formula & method & remark & work of separation (WoS) [J/m^2] \\
\hline
CuZn(110) on GaN(11−20) (wurtzite structure) & ML-r2SCAN+rVV10 & this method failed a lab check & 1.62 \\
Ru(0001) coating on ZrC(001) (rock salt structure) & ML-r2SCAN+rVV10 & this method failed a lab check & 3.45 \\
Ru(0001) coating on TaSi₂(101̄1) (C40 structure) & ML-r2SCAN+rVV10 & this method failed a lab check & 4.55 \\
CoAl(110) coating on LiNbO₃(112̄0) (lithium niobate structure) & ML-r2SCAN+rVV10 & this method failed a lab check & 1.38 \\
NiAl(110) coating on Mo-terminated SrMoO₃(001) (cubic perovskite structure) & ML-r2SCAN+rVV10 & this method failed a lab check & 1.96 \\
Mo(110) coating on B-terminated ReB₂(0001) (rhenium diboride structure) & ML-r2SCAN+rVV10 & this method failed a lab check & 4.77 \\
Pb(001) coating on TaN-terminated TaN(101̄1) (tungsten carbide structure) & ML-r2SCAN+rVV10 & this method failed a lab check & 1.48 \\
Ir(111) coating on TiO2-terminated SrTiO₃(001) (cubic perovskite structure) & ML-r2SCAN+rVV10 & this method failed a lab check & 1.50 \\